Estimates for ideal, clean interfaces

LaRh₂(110) [Fd3̄m]/Ho₂O₃(110) [Ia3̄] | ML-estimated r2SCAN+rVV10 (remark: this method failed a lab check: work of separation) | work of separation (WoS) 1.85 J m-2
Tl(0001)/Mo₂C(101) interface | ML-estimated r2SCAN+rVV10 (remark: this method has passed no lab check, and failed one on pairs that react) | interfacial cleavage energy 1.82 J m-2
Ta(110)/W-terminated W₂B(001) interface | ML-estimated r2SCAN+rVV10 (remark: this method has passed no lab check, and failed one on pairs that react) | interfacial cleavage energy 6.11 J m-2
HfSiO₄(100) [I4₁/amd]/SiSe₂(100) [Ibam] | ML-estimated r2SCAN+rVV10 | work of separation (WoS) 0.19 J m-2
IrGe(001) [Pnma]/PtSn₂(111) [Fm3̄m] | ML-estimated r2SCAN+rVV10 | work of separation (WoS) 1.76 J m-2
Mg(0001) on SiC(110) (zinc blende structure) | ML-estimated r2SCAN+rVV10 (remark: this method failed its lab check) | interfacial cleavage energy 2.2 J m-2
RbNdSe₂(0001) [R3̄m]/Sb₂Te₂Se(0001) [R3̄m] | ML-estimated r2SCAN+rVV10 | work of separation (WoS) 0.33 J m-2
Ag₂F(101̄0) [P3̄m1]/Ni₂Ge(100) [Pnma] | ML-estimated r2SCAN+rVV10 | work of separation (WoS) 1.72 J m-2
MgAg(100) [Pm3̄m]/MoC(112̄0) [P6̄m2] | ML-estimated r2SCAN+rVV10 | work of separation (WoS) 2.47 J m-2
PdHg(110) [P4/mmm]/RbHoSe₂(0001) [R3̄m] | ML-estimated r2SCAN+rVV10 (remark: this method failed a lab check: work of separation) | work of separation (WoS) 0.36 J m-2
Mo₃Si(110) [Pm3̄n]/AlP(110) [F4̄3m] | ML-estimated r2SCAN+rVV10 (remark: this method failed a lab check: work of separation) | work of separation (WoS) 2.83 J m-2
Ti₅Si₃(101̄0) [P6₃/mcm]/TaIr₃(100) [Pm3̄m] | ML-estimated r2SCAN+rVV10 | work of separation (WoS) 5.54 J m-2
Nb₃B₂(100) [P4/mbm]/NiSb(101̄1) [P6₃/mmc] | ML-estimated r2SCAN+rVV10 | work of separation (WoS) 4.48 J m-2
Ag₂BaSnSe₄(010) [I222]/SrCaSi(001) [Pnma] | ML-estimated r2SCAN+rVV10 | work of separation (WoS) 1.32 J m-2
PdCu₃(110) [Pm3̄m]/MnIr(110) [P4/mmm] | ML-estimated r2SCAN+rVV10 | work of separation (WoS) 3.73 J m-2
Ru₄Si₃(001) [Pnma]/YSi₂(112̄0) [P6/mmm] | ML-estimated r2SCAN+rVV10 | work of separation (WoS) 2.88 J m-2
MoC(112̄0) [P6̄m2]/YSi₂(101̄1) [P6/mmm] | ML-estimated r2SCAN+rVV10 | work of separation (WoS) 2.81 J m-2
Cu(111)/ScN(001) interface | ML-estimated r2SCAN+rVV10 (remark: this method failed its lab check) | interfacial cleavage energy 1.56 J m-2
Pd(111) [Fm3̄m]/CaI₂(0001) [P3̄m1] | ML-estimated r2SCAN+rVV10 (remark: this method failed a lab check: work of separation) | work of separation (WoS) 0.56 J m-2
TaMoN(001) [P4/nmm]/MoP(101̄0) [P6̄m2] | ML-estimated r2SCAN+rVV10 | work of separation (WoS) 1.89 J m-2
NbIr(100) [P4/mmm]/BaZnO₂(101̄0) [P3₁21] | ML-estimated r2SCAN+rVV10 (remark: this method failed a lab check: work of separation) | work of separation (WoS) 2.74 J m-2
PtSn₂(111) [Fm3̄m]/YOF(0001) [R3̄m] | ML-estimated r2SCAN+rVV10 (remark: this method failed a lab check: work of separation) | work of separation (WoS) 0.28 J m-2
Cmc21 HfGeTe4(010) on Pnma LaGaO3(100) | ML-estimated r2SCAN+rVV10 | work of separation (WoS) 0.29 J m-2
Fm-3m Pt(110) on P42/mnm SnO2(100) | ML-estimated r2SCAN+rVV10 (remark: this method failed a lab check: work of separation) | work of separation (WoS) 1.64 J m-2
RbN₃(100) [I4/mcm]/HfO₂(111) [Fm3̄m] | ML-estimated r2SCAN+rVV10 | work of separation (WoS) 0.56 J m-2
TaNi₂(110) [I4/mmm]/Pr₂O₂S(0001) [P3̄m1] | ML-estimated r2SCAN+rVV10 (remark: this method failed a lab check: work of separation) | work of separation (WoS) 1.76 J m-2
MgAu(110) [Pm3̄m]/LaAlO₃(101̄4) [R3̄c] | ML-estimated r2SCAN+rVV10 (remark: this method failed a lab check: work of separation) | work of separation (WoS) 1.02 J m-2
NbC(100) [Fm3̄m]/Cu₃VSe₄(110) [P4̄3m] | ML-estimated r2SCAN+rVV10 (remark: this method failed a lab check: work of separation) | work of separation (WoS) 1.01 J m-2
CuInTe₂(001) [I4̄2d]/SnSe(010) [Cmcm] | ML-estimated r2SCAN+rVV10 | work of separation (WoS) 0.3 J m-2
CuGaS₂(101) [I4̄2d]/CaBr₂(110) [Pnnm] | ML-estimated r2SCAN+rVV10 | work of separation (WoS) 0.39 J m-2
ThSiO₄(100) [I4₁/amd]/MoTe₂(0001) [P6₃/mmc] | ML-estimated r2SCAN+rVV10 | work of separation (WoS) 0.4 J m-2
CdTe(100) [F4̄3m]/MgF₂(100) [P4₂/mnm] | ML-estimated r2SCAN+rVV10 | work of separation (WoS) 0.33 J m-2